{"formula": "CaIn2Si (calcium indium silicide)", "sg": "P4/mmm", "xc": "ML-r²SCAN", "bulk modulus [GPa]": 51.1}
{"formula": "La3Tl4Sn2AuSe11", "sg": "Pm", "xc": "ML-GW (G0W0@r2SCAN)", "predicted bandgap energy [eV]": 1.58}
{"formula": "BaZnSnS4 (barium zinc tin sulfide)", "sg": "Fdd2", "case": "F_S", "xc": "ML-HSE", "remark": "further charges may be stable", "ε(0/-) − E_v [eV]": 2.04}
{"formula": "Fe5Si2Sb", "sg": "I4/mcm", "xc": "ML-r²SCAN", "bulk modulus [GPa]": 130}
{"formula": "Na2AgGeF8", "sg": "Cmmm", "xc": "ML-r²SCAN", "hole mass [m_e]": 12.5}
{"formula": "NaBiBe2O4 (sodium bismuth beryllium oxide)", "sg": "I-4m2", "xc": "ML-r²SCAN", "hole mass [m_e]": 0.61}
{"formula": "Nb4N5 on CdS(0001)", "xc": "ML-r²SCAN", "interface energy E_int [J m-2]": 0.78}
{"formula": "P-3m1 HfS2 (0001) on I4/mmm Ba2ZnN2 (110)", "xc": "ML-r2SCAN+rVV10 with HSE06 band edges", "valence band lineup (HfS2 measured from Ba2ZnN2) [eV]": -1.09}
{"formula": "Fm-3m MnSe (100) on R-3m KPrO2 (10-14)", "xc": "ML-r2SCAN+rVV10 with HSE06 band edges", "remark": "4f levels left out", "valence band lineup (MnSe measured from KPrO2) [eV]": 2.66}
{"formula": "Zn2Cr(PO4)2", "sg": "P-1", "case": "at 300 K", "xc": "ML-r2SCAN+U", "isotopically pure κ_ph [W/m·K]": 3.07}
{"formula": "KAg10Al2 intermetallic", "sg": "Immm", "xc": "ML-r²SCAN", "elastic shear modulus [GPa]": 22.6}
{"formula": "film of P4_2/mnm RuO2 (101) on R3c LiTaO3 (11-20)", "xc": "ML-r2SCAN+rVV10 with HSE06 band edges", "remark": "this method failed a lab check", "φ_Bn [eV]": 2.33}
{"formula": "interface of β-Al0.5In0.25Ga1.25O3 with β-Al1.25In0.5Ga0.25O3, pseudomorphic on β-AlGaO3(010)", "xc": "an ML model of a dielectric-dependent hybrid with spin–orbit coupling", "remark": "this method failed a lab check", "conduction band lineup (β-Al1.25In0.5Ga0.25O3 measured from β-Al0.5In0.25Ga1.25O3) [eV]": 0.13}
{"formula": "Mg4Be2Ga4Cu7Ir11", "sg": "P31m", "xc": "ML-r²SCAN", "elastic shear modulus [GPa]": 82}
{"formula": "ZrOs2 on InP(001)", "xc": "ML-r2SCAN with HSE06 band edges", "remark": "this method failed a lab check", "φ_Bn [eV]": 0.27}
{"formula": "ZnSiAsP", "sg": "Cc", "case": "V_As", "xc": "ML-HSE", "remark": "further charges may be stable", "ε(0/-) − E_v [eV]": 0.97}
{"formula": "LiC2O2", "sg": "C2/m", "case": "Cl_O", "xc": "ML-HSE", "remark": "further charges may be stable", "ε(+/0) − E_v [eV]": 1.71}
{"formula": "Ho2Ni2Sn", "sg": "Immm", "case": "(001) surface", "xc": "ML-r²SCAN", "surface energy γ [J m-2]": 1.29}
{"formula": "amorphous Al49Sn30Ga21 oxide", "xc": "ML-r²SCAN", "remark": "a learned potential made the glass", "zero-frequency dielectric constant": 11.2}
{"formula": "TiAl7Ge8Te32", "sg": "Pmc21", "case": "(010) surface", "xc": "ML-r2SCAN+rVV10", "electron work function [eV]": 4.93}
{"formula": "Sr2ZnHfS5 (strontium zinc hafnium sulfide)", "sg": "Cmc2_1", "case": "Ag_Zn", "xc": "ML-r2SCAN with HSE06 band edges", "remark": "further charges may be stable", "ε(+/0) − E_v [eV]": 0.36}
{"formula": "CuNi5S8 (copper nickel sulfide)", "sg": "F-43m", "case": "(110) surface", "xc": "ML-r2SCAN+rVV10", "surface energy γ [J m-2]": 0.98}
{"formula": "MgCr2O4", "sg": "Fd-3m", "case": "(100) surface", "xc": "ML-r2SCAN+U", "valence band maximum below the vacuum level [eV]": 4.99}
{"formula": "Ca6Bi2S9 (calcium bismuth sulfide)", "sg": "C2/c", "xc": "ML-r2SCAN+rVV10", "elastic shear modulus [GPa]": 35.2}
{"formula": "amorphous Ti0.7Pr0.3O1.85 on 4H-SiC", "xc": "ML-r2SCAN with hybrid band edges", "remark": "a learned potential made the glass; this method failed a lab check; 4f levels left out", "conduction-band offset ΔE_c (Ti0.7Pr0.3O1.85 relative to 4H-SiC) [eV]": -0.28}
{"formula": "Zr2Mo3Ga6 intermetallic", "sg": "I4_1md", "xc": "ML-r²SCAN", "predicted bandgap energy [eV]": 0.00}
{"formula": "Pd6HfTe (palladium hafnium telluride)", "sg": "P4/mmm", "xc": "ML-r²SCAN", "predicted bandgap energy [eV]": 0.00}
{"formula": "ErGa3 on BP(001)", "xc": "ML-r2SCAN with HSE06 band edges", "remark": "this method failed a lab check; 4f levels left out", "φ_Bn [eV]": 0.88}
{"formula": "C10H6ClNO2", "sg": "P21/c", "xc": "ML-GW (G0W0@r2SCAN)", "predicted bandgap energy [eV]": 4.17}
{"formula": "TiN on BP(110)", "xc": "ML-r2SCAN with HSE06 band edges", "remark": "this method failed a lab check", "φ_Bn [eV]": 1.28}
{"formula": "AgMgVO4 (silver magnesium vanadium oxide)", "sg": "Imma", "case": "(110) surface", "xc": "ML-r²SCAN", "valence band maximum below the vacuum level [eV]": 6.08}
{"formula": "interface of β-Ga1.25Al0.75O3 with β-Al1.5In0.25Ga0.25O3, pseudomorphic on β-Al1.25In0.25Ga0.5O3(010)", "xc": "an ML model of a dielectric-dependent hybrid with spin–orbit coupling", "remark": "this method failed a lab check", "conduction band lineup (β-Al1.5In0.25Ga0.25O3 measured from β-Al0.75Ga1.25O3) [eV]": 0.17}